ML-r2SCAN with hybrid band edges predicts that the B0.9Nb0.1O1.6/Ge interface (remark: a learned potential made the glass; this method failed a lab check) has an electron barrier of 3.0 eV.

ML-r2SCAN with hybrid band edges gives amorphous Ti0.7Ta0.3O1.56N0.39 on GaN (remark: a learned potential made the glass; this method failed a lab check) an electron barrier of 0.4 eV.

ML-r2SCAN with hybrid band edges gives the Sm2O3/1L-MoS2 interface (remark: a learned potential made the glass; this method failed a lab check; 4f levels left out) an electron barrier of 3.2 eV.

ML-r2SCAN with hybrid band edges predicts that amorphous Si0.7Ti0.3O1.71N0.19 on 4H-SiC (remark: a learned potential made the glass; this method failed a lab check) has an electron barrier of 1.1 eV.

ML-r2SCAN with hybrid band edges gives the Hf0.9Zn0.1O1.9/4H-SiC interface (remark: a learned potential made the glass; this method failed a lab check) an electron barrier of 0.8 eV.

ML-r2SCAN with hybrid band edges predicts that amorphous Sm2Mg2O5 on GaN (remark: a learned potential made the glass; this method failed a lab check; 4f levels left out) has an electron barrier of 1.2 eV.

ML-r2SCAN with hybrid band edges gives the Al0.5Sm0.5O1.09N0.27/GaN interface (remark: a learned potential made the glass; this method failed a lab check; 4f levels left out) an electron barrier of 1.5 eV.

ML-r2SCAN with hybrid band edges predicts that amorphous Si0.7La0.3O1.85 on GaN (remark: a learned potential made the glass; this method failed a lab check) has an electron barrier of 3.3 eV.